Estimates for ideal, clean interfaces

Formula & Method & Remark & Work of separation per unit area [J/m²] \\
\hline
TaMoN (001)/MgF$_{2}$ (101) interface & ML-predicted r²SCAN+rVV10 & this method failed a lab check: work of separation & 0.7 \\
LaPb$_{3}$ (100)/Ca (111) interface & ML-predicted r²SCAN+rVV10 & - & 1.6 \\
PtSe$_{2}$ (0001)/SrHg (111) interface & ML-predicted r²SCAN+rVV10 & - & 1.1 \\
CaMoO$_{4}$ (001)/SrH$_{2}$ (100) interface & ML-predicted r²SCAN+rVV10 & - & 1 \\
cubic La (111)/Th (110) interface & ML-predicted r²SCAN+rVV10 & - & 2 \\
ScSe (100)/Zr$_{2}$InN (0001) interface & ML-predicted r²SCAN+rVV10 & - & 2.2 \\
P212121 BaGeO3(001) on P3121 BaZnO2(10-10) & ML-predicted r²SCAN+rVV10 & - & 1.2 \\
Pm-3m TmAu(110) on Pnma YF3(010) & ML-predicted r²SCAN+rVV10 & this method failed a lab check: work of separation & 0.9 \\
P-3m1 SrZn2P2(10-11) on Pm-3m KMgF3(100) & ML-predicted r²SCAN+rVV10 & - & 0.7 \\
BiO$_{2}$ (111)/Th$_{3}$N$_{4}$ (0001) interface & ML-predicted r²SCAN+rVV10 & - & 3.4 \\
P42/mnm Ti2N(111) on P63/mmc Be(0001) & ML-predicted r²SCAN+rVV10 & - & 3.5 \\
Pm-3n Cr3Si(110) on Cmcm BaPdS2(110) & ML-predicted r²SCAN+rVV10 & this method failed a lab check: work of separation & 2.4 \\
Co$_{2}$FeSi (110)/NbRh$_{3}$ (100) interface & ML-predicted r²SCAN+rVV10 & - & 5 \\
Pm-3m LaSn3(100) on P3221 CaIr2P2(10-10) & ML-predicted r²SCAN+rVV10 & this method failed a lab check: work of separation & 1.9 \\
TaN (10$\bar{1}$0) [P$\bar{6}$m2]/Sb$_{2}$S$_{3}$ (100) interface & ML-predicted r²SCAN+rVV10 & this method failed a lab check: work of separation & 0.4 \\
Pm-3m TiIr3(110) on Pnma Sb2Se3(101) & ML-predicted r²SCAN+rVV10 & this method failed a lab check: work of separation & 2.7 \\